Calculated results with some random noise added

| compound | space group | case | functional | remark | result |
|---|---|---|---|---|---|
| ordered Hf0.5Zr0.5O2 | Pc | Sr_Hf–Ta_Hf center, long-range-ordered alloy | approximate HSE06 | - | E_b (positive if bound) for (Sr_Hf-Ta_Hf)^3- from Sr_Hf^2- + Ta_Hf^- -0.54 eV |
| wurtzite GaN | P63mc | Be on Ga's site next to Li on Ga's site | approximate HSE06 | - | E_b (positive if bound) for (Be_Ga-Li_Ga)^3- from Be_Ga^- + Li_Ga^2- -1.09 eV |
| bixbyite In2O3 | Ia-3 | Al on In's site next to W on In's site | approximate HSE06 | - | E_b (positive if bound) for (Al_In-W_In)^3+ from Al_In^0 + W_In^3+ 0.26 eV |
| rutile TiO2 | P4_2/mnm | H_i diffusion, q=+1 | approximate HSE06 | The test that the top is a first-order saddle didn't settle | migration barrier along [0 0 1] 0.69 eV |
| baddeleyite (ZrO2) | - | Ga_Zr–Va_O center | approximate HSE06 | - | triple acceptor level (2-/3-) above E_v 5.38 eV |
| 2H-MoS2 | P63/mmc | Mo vacancy | approximate HSE06 | - | double acceptor level (-/2-) above E_v 0.75 eV |
| bcc Nb | Im-3m | Va_Nb-mediated Re_Nb diffusion | approximate r2SCAN | - | barrier to long-range migration in three dimensions 2.05 eV |
| m-HfO2 | - | F_O–Ti_Hf center | approximate HSE06 | - | acceptor ionization energy (0/-) 4.64 eV |
| MgO | Fm-3m | B on Mg's site next to a vacancy of O | approximate HSE06 | B_Mg–v_O can rearrange into a lower defect | E_b (positive if bound) for (B_Mg-Va_O)^0 from B_Mg^0 + Va_O^0 0.55 eV |
| WS2 | P63/mmc | Se migration by the vacancy mechanism, bulk 2H, on S's site, paired with a vacancy of S, charge 0 | approximate r2SCAN | At the highest saddle the closed shell isn't the lowest electronic state; If the spin changes on the way, to 2 unpaired electrons, the barrier in r2SCAN could be as low as 3.18 eV; If the spin changes on the way, to 2 unpaired electrons, the barrier in HSE06 could be as low as 3.23 eV | migration barrier in the (0 0 1) plane 3.05 eV |
| Al2O3 | R-3c | S migration by the interstitial mechanism, corundum, charge -2 | approximate r2SCAN | - | barrier to long-range migration in three dimensions 3.02 eV |
| zinc-blende CdTe | F-43m | Cl on Te's site next to a vacancy of Te | approximate HSE06 | the host may rearrange around Cl_Te–v_Te(+1) | E_b (positive if bound) for neutral defects 0.55 eV |